This document contains no calculations or measurements, only machine-learned estimates of what each named method would give. Some random noise has been added.

Method: estimated r²SCAN; property: relaxed film-substrate work of separation; structure: the Cu(111)/LiNbO$_3$(11$\bar{2}$0) (lithium niobate type) interface with 2.4 F atoms per square nanometre (remark: not checked against measurements); value: 1.0 J/m2.
The estimated r²SCAN work of separation after relaxation for the Nb(110)/La$_2$O$_3$(0001) (A-type sesquioxide type) interface after the addition of 12.8 O atoms per square nanometre (remark: not checked against measurements) is about 1.0 J/m2.
Going by estimated r²SCAN, the relaxed separation energy per unit area for the Mg(0001)/W-terminated W$_2$B(001) (CuAl2 type) junction incorporating an amount of H equivalent to 1/2 ML (remark: not checked against measurements) should be about 2.2 J/m2.
The estimated r2SCAN+rVV10 value of the relaxed separation work (lower of the values for leaving the impurity on the film or on the substrate) for NiAl(110) deposited over O at a dose of 6.5e14 cm^-2 on MoSi$_2$(001) (molybdenum disilicide type) (remark: this method has passed no lab check, and failed one on pairs that react) is 2.3 J/m2.
The entry for the interface between K(110) and PtSi(210) (MnP type) containing 10.2 atoms/nm² of O (remark: this method has passed no lab check, and failed one on pairs that react) records the estimated r2SCAN+rVV10 relaxed work of separation (cost per unit area of detaching the film, with the impurity on the more favourable face) as 2.85 J/m2.
Turning to Cu(111)/SrO-terminated SrTiO$_3$(001) (cubic perovskite type) with F at 1/2 monolayer coverage between film and substrate (remark: this method failed a lab check: a work of adhesion's change between two substrates), the estimated r2SCAN+rVV10 work of separation (relaxed separated slabs minus the joined interface, per unit area, with the impurity on its preferred side) amounts to 1.3 J/m2.
Estimated r2SCAN+rVV10 puts the relaxed work of separation (cost per unit area of detaching the film, with the impurity on the more favourable face) for a film of Bi(0001) on MoSi$_2$(101) (molybdenum disilicide type) with 1.08 ML of H at the interface (remark: this method has passed no lab check, and failed one on pairs that react) at 0.8 J/m2.
For the TiN(001)/TaN(001) (rock salt structure) interface with Cl impurities at 9.1e14 cm⁻² (remark: not checked against measurements), estimated r²SCAN gives the work of separation (relaxed, with the impurity staying on whichever surface gives the lower energy) as 0.68 J/m2.
Q: What is the estimated r2SCAN+rVV10 work of separation for Pt(111) on B-terminated TiB$_2$(0001) (aluminium diboride type) with 9.0 atoms of C per square nanometre where the two meet (remark: this method has passed no lab check, and failed one on pairs that react)? A: about 3.1 J/m2.
The table lists the estimated r²SCAN relaxed work of separation (impurity left on the energetically preferred surface) for Ag(111) in contact with MgAl$_2$O$_4$(001) (spinel type) across an interface containing O at a coverage of 1.06 ML (remark: not checked against measurements) as about 0.2 J/m2.
Estimated r2SCAN+rVV10 predicts the separation energy per unit area (after relaxation, impurity kept on the side that minimizes the energy) for Sr-terminated SrHfO$_3$(010) (orthorhombic perovskite type) coated with Ag(111), with 8.5e14 Cl atoms per square centimetre at the boundary (remark: this method failed a lab check: a work of adhesion's change between two substrates) to be 0.76 J/m2.
Note that the estimated r2SCAN+rVV10 relaxed separation work for the Au(111)/O-terminated PtCoO$_2$(0001) (delafossite type) stack with 12.5 atoms of O per square nanometre between the layers (remark: this method has passed no lab check, and failed one on pairs that react) is about 0.40 J/m2.
For a system consisting of Tl(0001) on W$_2$C(111) (ζ-Fe2N type) with Si at 11.5 atoms per nm² trapped beneath the film (remark: not checked against measurements), the estimated r²SCAN work of separation after relaxation is 0.7 J/m2.
Within estimated r²SCAN, the relaxed separation work for Mo(110)/BaO-terminated BaTiO$_3$(001) (cubic perovskite type) with 4.7 atoms/nm² of C between film and substrate (remark: not checked against measurements) comes to 0.83 J/m2.
Estimated relaxed work of separation for the interface between Sr(111) and Ta$_2$C(01$\bar{1}$1) (anti-CdI2 type) containing 13.6 S atoms per square nanometre (remark: not checked against measurements) (estimated r²SCAN): 2.2 J/m2.
Going by estimated r2SCAN+rVV10, the relaxed separation work for Pd(001) on ZrO$_2$(101) (tetragonal zirconia structure) with 7.7 atoms/nm² of C trapped beneath the film (remark: this method failed a lab check: a work of adhesion's change between two substrates) should be 1.23 J/m2.
[estimated r2SCAN+rVV10] The interfacial work of separation (both surfaces relaxed, impurity retained by the one that binds it more strongly) for K(110) on Hf-terminated HfB$_2$(0001) (aluminium diboride type) with 5.4 Cr atoms per square nanometre where the two meet (remark: this method has passed no lab check, and failed one on pairs that react) is 0.7 J/m2.
